# Machine-learning estimates (not calculations)

CuMg2F6 (space group P21/c) was studied in ML-r²SCAN, where its mean electron mass equals 39 m_e. Within ML-r2SCAN+rVV10, rhombohedral Br₆GaNa₂Tl (space group R3) is found to have a mean electron mass of 1.13 m_e. triclinic C₁₈H₁₈Cl₂N₂O₂ (space group P1̄) was studied in ML-r²SCAN, where its mean electron mass equals 5.4 m_e. Within ML-r²SCAN, trigonal AcO₆RhTe (space group P312) is found to have a mean electron mass of 1.91 m_e. Within ML-r²SCAN, La2PdTeO6 (space group C2/m) is found to have a mean electron mass of 2.24 m_e. monoclinic Ca₄O₄Se₃ (space group Pm) was studied in ML-r²SCAN, where its mean electron mass equals 0.50 m_e. orthorhombic strontium molybdate(VI) (space group Cmcm) was studied in ML-r²SCAN, where its mean electron mass equals 1.75 m_e. Within ML-r2SCAN+rVV10, triclinic B₁₅H₁₁O₄Te (space group P1̄) is found to have a mean electron mass of 5.0 m_e. Within ML-r2SCAN+rVV10, monoclinic BaGa₂Sc₂Se₁₀Sr₃ (space group P2₁) is found to have a mean electron mass of 0.97 m_e. La2Mo2O5Se2 (space group C2/m) was studied in ML-r²SCAN, where its mean electron mass equals 2.27 m_e. Within ML-r²SCAN, tetragonal La₂O₅Te₂Zr₂ (space group I4/mmm) is found to have a mean electron mass of 0.80 m_e. Within ML-r2SCAN+rVV10, triclinic AgC₃O₂N₄H₃ (space group P1̄) is found to have a mean electron mass of 4.1 m_e. cubic I₆Na₂PbYb (space group Fm3̄m) was studied in ML-r2SCAN+rVV10, where its mean electron mass equals 0.50 m_e. rhombohedral Br₆PaRb (space group R3̄) was studied in ML-r2SCAN+rVV10, where its mean electron mass equals 26.5 m_e. monoclinic Ga₃InLiMo₂O₁₅P (space group P2₁/m) was studied in ML-r²SCAN, where its mean electron mass equals 6.0 m_e. trigonal CoFeLi₄S₄ (space group P3m1) was studied in ML-HSE06 + SOC, where its mean electron mass equals 3.4 m_e. monoclinic CaCl₁₂CsIrSc₂ (space group C2/m) was studied in ML-r2SCAN+rVV10, where its mean electron mass equals 6.0 m_e. monoclinic AcCl₂H (space group P2₁/m) was studied in ML-r²SCAN, where its mean electron mass equals 1.17 m_e. Within ML-r2SCAN+rVV10, tetragonal Be₂CuGaSe₄ (space group I4̄2m) is found to have a mean electron mass of 0.40 m_e. Within ML-r2SCAN+U, monoclinic BaO₁₂Si₄V₂ (space group C2/m) is found to have a mean electron mass of 32 m_e. trigonal Li₆O₄ (space group P3̄1m) was studied in ML-r²SCAN, where its mean electron mass equals 1.33 m_e. orthorhombic As₂H₄O₄Zn (space group Pmma) was studied in ML-r2SCAN+rVV10, where its mean electron mass equals 0.95 m_e. orthorhombic Br₉Cs₄K₂Na₃ (space group P2₁2₁2₁) was studied in ML-r2SCAN+rVV10, where its mean electron mass equals 0.39 m_e. hexagonal H₈N₄Th₅ (space group P6̄m2) was studied in ML-r²SCAN, where its mean electron mass equals 1.19 m_e.